Estimated by a model fitted to DFT

Task: estimate the estimated r2SCAN+rVV10 result for R-3m MgAl2Se4(0001) on P42/mnm SnO2(110).
Answer: work of separation 0.32 J m-2

Task: estimate the estimated r2SCAN+rVV10 result for P(010) on a SrSnO₃(001) substrate.
Answer: work of separation 0.63 J m-2

Q: What does estimated r2SCAN+rVV10 give for Cu₁₅Si₄(100) on a ZnF₂(100) substrate (remark: this method failed a lab check: work of separation)?
A: The work of separation is 0.77 J m-2.

Q: What does estimated r2SCAN+rVV10 give for TbNiSb(110) on a CaF₂(110) substrate?
A: The work of separation is 0.84 J m-2.

Task: estimate the estimated r2SCAN+rVV10 result for Sr(001) on a V-terminated V₂AlC(0001) substrate (remark: this method has passed no lab check, and failed one on pairs that react).
Answer: work of separation 1.79 J m-2

Q: What does estimated r2SCAN+rVV10 give for Au(100) on a Cs₂PtCl₆(111) substrate (remark: this method failed a lab check: work of separation)?
A: The work of separation is 0.46 J m-2.

Q: What does estimated r2SCAN+rVV10 give for YCo₅(101̄0) on a δ-NbN(100) substrate?
A: The work of separation is 3.17 J m-2.

Task: estimate the estimated r2SCAN+rVV10 result for NbTe₂(201̄) on an InF₃(011̄2) substrate (remark: this method failed a lab check: work of separation).
Answer: work of separation 0.21 J m-2

Task: estimate the estimated r2SCAN+rVV10 result for C2/c BiO2(100) on Fm-3m Ba2MgWO6(111).
Answer: work of separation 1.52 J m-2

Q: What does estimated r2SCAN+rVV10 give for Rb₂PtS₂(011) on a CaH₂(001) substrate?
A: The work of separation is 0.81 J m-2.

Q: What does estimated r2SCAN+rVV10 give for P4/mbm KAlF4(001) on Fm-3m CaF2(110)?
A: The work of separation is 0.23 J m-2.

Q: What does estimated r2SCAN+rVV10 give for Pm-3m FeNi3(100) on Fm-3m CaO(100) (remark: this method failed a lab check: work of separation)?
A: The work of separation is 1.28 J m-2.